At the ML-r2SCAN+rVV10 with HSE06 band edges level, 1L-Bi2Te3 in contact with TaS2 (remark: this method failed a lab check) shows an electron barrier of 0.51 eV.

At the ML-r2SCAN+rVV10 with HSE06 band edges level, 1L-ZrNCl in contact with CuZn(110) (remark: this method failed a lab check) shows an electron barrier of 0.26 eV.

According to ML-r2SCAN+rVV10 with HSE06 band edges, monolayer Bi2Te3 on In(001) (remark: this method failed a lab check) has an electron barrier of -0.75 eV.

According to ML-r2SCAN+rVV10 with HSE06 band edges, 1L-PtSe2 in contact with VSe2 (remark: this method failed a lab check) has an electron barrier of 1.00 eV.

According to ML-r2SCAN+rVV10 with HSE06 band edges, 1L-InSe in contact with CoSi2(111) (remark: this method failed a lab check) has an electron barrier of 0.74 eV.

At the ML-r2SCAN+rVV10 with HSE06 band edges level, 1L-HfS2 in contact with VN(100) (remark: this method failed a lab check) shows an electron barrier of 0.26 eV.

At the ML-r2SCAN+rVV10 with HSE06 band edges level, 1L-WSSe (Se side down) in contact with CoSi2(111) (remark: this method failed a lab check) shows an electron barrier of 1.68 eV.

According to ML-r2SCAN+rVV10 with HSE06 band edges, 1L-SnO in contact with Fe(110) (remark: this method failed a lab check) has an electron barrier of 1.66 eV.

At the ML-r2SCAN+rVV10 with HSE06 band edges level, 1L-GeSe in contact with TiTe2 (remark: this method failed a lab check) shows an electron barrier of 1.62 eV.

According to ML-r2SCAN+rVV10 with HSE06 band edges, 1L-GaTe in contact with As(0001) (remark: this method failed a lab check) has an electron barrier of 0.68 eV.

At the ML-r2SCAN+rVV10 with HSE06 band edges level, monolayer GeSe on NiSi2(110) (remark: this method failed a lab check) shows an electron barrier of 1.09 eV.

At the ML-r2SCAN+rVV10 with HSE06 band edges level, 1L-WSi2N4 in contact with Ru(10-11) (remark: this method failed a lab check) shows an electron barrier of 0.61 eV.